The following values are all machine-learning estimates of the named functional's results, rather than calculations or measurements. Some random noise has been added.

[ML-predicted HSE06] The binding energy (energy released when two neutral defects form a neutral pair) for C occupying one O site with a single Na interstitial as its nearest neighbour in HfO2 (P21/c) is about 3.23 eV.
We report the ML-predicted HSE06 pair binding energy (energy of the isolated neutral defects minus that of the neutral pair) for the 1NN complex of the Co_i defect with C at an interstitial site in rhombohedral LaAlO3 as 4.2 eV.
The ML-predicted r2SCAN bulk-to-interface segregation energy for the vanadium interstitial at an interface site in the Ti/Si(110) stack (remark: an idealized interface) is about -3.31 eV.
As for one Hf atom in place of a host Si atom directly beside Sr on the Si sublattice in Si, the binding energy (cost of moving the two defects far apart, all species neutral) with ML-predicted HSE06 comes out at about 2.3 eV.
For the Sn(100)/HfGeO4(001) (scheelite structure) interface with F impurities at 2.1e14 cm⁻² (remark: not checked against measurements), ML-predicted r2SCAN gives the work of separation as about 0.50 J/m2.
Our ML-predicted r2SCAN estimate of the solute segregation energy (energy with the dopant at its preferred interface site less that with it in the semiconductor) for an extra Ag atom between lattice sites at the amorphous Ga0.9Al0.1O1.5/Si(001) interface (remark: an idealized interface; a learned potential made the glass) is -1.31 eV.
ML-predicted HSE06 predicts the pairing energy (isolated neutral defects minus neutral pair, positive if bound) for Se occupying one S site and the Ru-on-Mo substitution in adjacent positions in the bulk 2H-MoS2 lattice to be 0.2 eV.
Method: ML-predicted r2SCAN; property: relaxed work of separation; structure: an overlayer of Al(001) on HfC(110) (rock salt structure) with 4.4e14 atoms/cm² of P at the buried interface (remark: not checked against measurements); value: 1.4 J/m².
For an overlayer of Ni(111) on Hf-ended SrHfO3(010) (orthorhombic perovskite structure) with 6.0 atoms/nm² of Si at the buried interface (remark: not checked against measurements), ML-predicted r2SCAN gives the relaxed separation work (lower of the values for leaving the impurity on the film or on the substrate) as 0.9 J/m2.
Entry for In on a host lattice site at the interface between TiSi and Ge(111) (remark: an idealized interface): ML-predicted r2SCAN minimum segregation energy (interface minus semiconductor interior, at the most favourable site) = about -0.5 eV.
